| Crystal | Space group | System | Functional | Surface energy per unit area [J/m2] |
|---|---|---|---|---|
| orthorhombic Ge2 Ir1 Rh1 (001) | Pmn2$_{1}$, orthorhombic | - | ML-DFT-r2SCAN | 1.70 |
| RuIr3 | I4/mmm | (001) surface | ML-DFT-r2SCAN | 3.12 |
| monoclinic Bi3 Gd1 Ho1 Mn1 O9 (011) | Cm, monoclinic | - | ML-DFT-r2SCAN | 0.72 |
| orthorhombic S2 Sc4 Se1 (001) | Cmcm, orthorhombic | - | ML-r²SCAN+rVV10 | 1.17 |
| Rb2LiNbO4 | Cmc21 | (110) surface | ML-DFT-r2SCAN | 0.30 |
| rhombohedral Ir1 Na2 O6 Te1 (11$\bar{2}$0) | R3, rhombohedral | - | ML-r²SCAN+U | 0.95 |
| monoclinic Br2 I2 Rb2 Zn1 (100) | P2$_{1}$, monoclinic | - | ML-r²SCAN+rVV10 | 0.18 |
| hexagonal K2 Se1 (10$\bar{1}$2) | P6$_{3}$/mmc, hexagonal | - | ML-r²SCAN+rVV10 | 0.37 |